## V9GeAl2 (10-11) surface (space group P-3c1)
ML-PBEsol results
surface energy: 2.61 J/m2

## CuZnGaO2(CrO4) (space group Cc), (010) surface plane
ML-r²SCAN results
surface energy: 0.72 J/m2

## BaCaSiO4 (101) surface (space group P21/m)
ML-r2SCAN+rVV10 results
surface energy: 0.79 J/m2

## Na2LaNbCdSiO8 (11-1) surface (space group P2/c)
ML-r2SCAN+rVV10 results
surface energy: 1.00 J/m2

## barium mercury telluride Ba2HgTe3 (space group Pnma), (201) surface plane
ML-r²SCAN results
surface energy: 0.35 J/m2

## Ba3Sc12Sn6O22 (space group Cmmm), (100) surface
ML-r²SCAN results
surface energy: 0.74 J/m2

## MgCoNi intermetallic (space group Amm2), (104) surface plane
ML-PBEsol results
surface energy: 1.99 J/m2

## cesium rubidium potassium phosphide CsRbK4P2 (space group R-3m), (0001) surface plane
ML-r²SCAN results
surface energy: 0.19 J/m2